Crystal	Symmetry	Functional	Absorptive part of the interband relative permittivity at 1 eV
Zr3Sn2Al	P4/mmm, #123	ML-r2SCAN	24.4
V5InC2	Immm	ML-r2SCAN	40.5
Ba3Zn2Sn2	C2/m, #12	ML-r2SCAN	16.0
Ca2LaZn	P4mm	ML-r2SCAN	39.8
Ru2NaPtN	P4/mmm	ML-r2SCAN	39.4
Sc2TiZnO	Im-3m	ML-r2SCAN	25.6
LiHg2	P6/mmm	ML-r2SCAN	15.7
Ca8In3Fe3IrAu	P4/mmm, #123	ML-r2SCAN	31.9
Ba2Mg4GaZn3	P-4m2, #115	ML-r2SCAN	33.4
LaMnV4Ga2	P4/mmm, #123	ML-r2SCAN	32.7
SrPd3Sn2	C2/m, #12	ML-r2SCAN	35.4
Pd3Au2In2	C2/m, #12	ML-r2SCAN	17.5
Ca2VCu3Sn4Pd4	Cmcm, #63	ML-r2SCAN	35.6
CoRh4CuAl2	P4/mmm, #123	ML-r2SCAN	30.3
Mn3AsO	P-4, #81	ML-r2SCAN	12.8
MnBaIrPd	F-43m, #216	ML-r2SCAN	25.9